Estimates for ideal, clean interfaces

When a Cu3Au-type HfIr3(100)/monoclinic NbSb2(001) junction is calculated with estimated r2SCAN+rVV10, the work of separation is 4.57 J m⁻².
When Ia-3 La2O3(110) on Fddd RuAl2(111) is calculated with estimated r2SCAN+rVV10, the work of separation is 1.77 J m⁻².
When a monoclinic ZrTe3(001)/cubic MgTe2(110) junction is calculated with estimated r2SCAN+rVV10 (remark: this method failed a lab check: work of separation), the work of separation is 0.26 J m⁻².
We ran estimated r2SCAN+rVV10 on a tetragonal CdGeAs2(110)/monoclinic HgCdO2(100) junction and found that its work of separation is 0.92 J m⁻².
We ran estimated r2SCAN+rVV10 on a hexagonal ZrNi3(0001)/monoclinic TaSb2(001) junction and found that its work of separation is 3.42 J m⁻².
We ran estimated r2SCAN+rVV10 on a 3C-Ag(110)/trigonal SrZn2As2(10-11) junction (remark: this method failed a lab check: work of separation) and found that its work of separation is 1.17 J m⁻².
When a hexagonal Nd(0001)/cubic ZrRh3(110) junction is calculated with estimated r2SCAN+rVV10, the work of separation is 3.92 J m⁻².
We ran estimated r2SCAN+rVV10 on R3m MoS2(0001) on P-3m1 CaO2H2(0001) and found that its work of separation is 0.28 J m⁻².
We ran estimated r2SCAN+rVV10 on a cubic HfW2(110)/cubic Co2MnSi(110) junction and found that its work of separation is 4.51 J m⁻².
We ran estimated r2SCAN+rVV10 on a body-centered cubic Ra(110)/cubic YB12(110) junction and found that its work of separation is 2.36 J m⁻².
When a cubic SrHg(111)/tetragonal Ba2ZnN2(001) junction is calculated with estimated r2SCAN+rVV10 (remark: this method failed a lab check: work of separation), the work of separation is 0.85 J m⁻².
We ran estimated r2SCAN+rVV10 on a body-centered cubic Mo(100)/orthorhombic CaTi2O4(001) junction and found that its work of separation is 2.71 J m⁻².
When Y(0001) on WSi-ended W5Si3(110) (W5Si3 structure) is calculated with estimated r2SCAN+rVV10 (remark: this method has passed no lab check, and failed one on pairs that react), the work of separation is 3.56 J m⁻².
We ran estimated r2SCAN+rVV10 on a tetragonal Pt2Si(101)/monoclinic Ga2O3(100) junction (remark: this method failed a lab check: work of separation) and found that its work of separation is 0.61 J m⁻².
When a cubic ZrB12(110)/cubic Nb3Ge(100) junction is calculated with estimated r2SCAN+rVV10, the work of separation is 4.46 J m⁻².
We ran estimated r2SCAN+rVV10 on a cubic HfW2(110)/cubic SrO(100) junction (remark: this method failed a lab check: work of separation) and found that its work of separation is 1.89 J m⁻².